Estimates, from a fitted model

# ML-estimated band gap [eV]; ML-estimated volume per atom V₀ [Å³]
CsGeNdSe4 | 2.33 31.5
Mo0.9Re0.1Br4 | 1.10 29.4
Co3Bi4V6O24 | 1.64 12.84
K0.4Rb1.6AgPS4 | 2.67 27.1
Li0.91Zn0.09Ge1.8Ga0.2N3 | 3.68 11.34
Zr2CoBi2SeS7 | 0.81 22.7
Fe1.9Cu0.1O3 | 2.20 10.17
Ni0.03Li0.97AlB14 | 1.71 7.74
Ag3SBr0.65I0.35 | 1.03 22.5
Ni0.9Mo0.1S2 | 0.56 16.26
SeBr3.8F0.2 | 2.53 33.0
Sb2S1.3Se1.7 | 1.32 25.8
Cd4Sb2I2.63Cl0.37 | 1.78 32.9
SbBr5 | 2.19 36.6
Sc2IClO2 (space group P4/nmm) | 3.81 20.8
Ge3P2 | 0.94 20.0
CdBi6S8Cl4 | 1.65 25.1
Ca2ZnSb2 | 0.71 28.0
NiErCuS3 | 1.21 17.92
AgBSO | 3.11 15.93
TcAgPI2O10 | 2.13 14.92
Se0.06FeC3S0.94O3 | 3.17 17.31
GaP0.27Sb0.73 | 0.96 26.0
Co0.7Ni0.3P2O4 | 3.45 12.76
Ti0.88V0.12O2 | 2.60 10.68
Cu8GeTe6 | 0.62 21.8
Mg0.18Mn0.82SiN2 | 3.75 10.97
Hf0.2Ti0.8O2 (space group I4_1/amd) | 3.17 11.36
SrCoSi2O6 | 3.89 11.85
Ag2Mn2GeS6 | 2.14 21.3
Cs12Na3SbW6O27 | 4.40 20.4
Cu2.05Cd0.0294Mn0.9506Ge0.99Se4 | 1.55 22.4